{"formula": "Nb2Mg2Ni", "sg": "P4/mbm", "xc": "ML-DFT (r2SCAN)", "shear elastic modulus [GPa]": 47}
{"formula": "Zn₂AuCl₇", "sg": "P-1", "xc": "ML-r2SCAN+rVV10", "average electron effective mass [m_0]": 5}